Surrogate-model predictions

Mg(0001) on top of VSi₂(112̄1) | surrogate r2SCAN+rVV10 (remark: this method has passed no lab check, and failed one on pairs that react) | work of separation: 1.94 J/m2
Pt(111) on top of KCl(001) | surrogate r2SCAN+rVV10 (remark: this method failed a lab check: a work of adhesion's change between two substrates) | work of separation: 0.52 J/m2
orthorhombic NiB(111) grown on monoclinic Zn₂V₂O₇(110) | surrogate r2SCAN+rVV10 (remark: this method failed a lab check: work of separation) | work of separation: 1.19 J/m2
rhombohedral BaSiF₆(112̄0) grown on trigonal BaMg₂Sb₂(101̄1) | surrogate r2SCAN+rVV10 | work of separation: 0.35 J/m2
cubic YPo(100) grown on cubic YIr₂(110) | surrogate r2SCAN+rVV10 | work of separation: 2.6 J/m2
P63/m Nb3Se4(10-10) on P21/m ZrTe3(001) | surrogate r2SCAN+rVV10 | work of separation: 0.93 J/m2
cubic Fe(111) grown on cubic Co(110) | surrogate r2SCAN+rVV10 | work of separation: 5.35 J/m2
orthorhombic Cu₂CdSiS₄(010) grown on orthorhombic Ag₃PS₄(010) | surrogate r2SCAN+rVV10 | work of separation: 0.71 J/m2
Sr(111) on CaCO3(10−14) (calcite structure) | surrogate r2SCAN+rVV10 (remark: this method failed a lab check: a work of adhesion's change between two substrates) | work of separation: 0.61 J/m2
orthorhombic Cu₃Al(100) grown on monoclinic GdTaO₄(111̄) | surrogate r2SCAN+rVV10 (remark: this method failed a lab check: work of separation) | work of separation: 0.81 J/m2
tetragonal MoSi₂(101) grown on orthorhombic Ag₃Sn(001) | surrogate r2SCAN+rVV10 | work of separation: 1.88 J/m2
tetragonal CuAl₂(101) grown on hexagonal Ta₂GaC(0001) | surrogate r2SCAN+rVV10 | work of separation: 3.89 J/m2